formula & space group & case & theory & remark & formation energy ΔE$_{f}$ with the Fermi level at the center of the bandgap [eV] \\
\hline
Si2SeS3 & Cm & Se vacancy, in the growth that favours it most & ML-r²SCAN+rVV10 with HSE06 band edges & further charges may be stable & 1.60 \\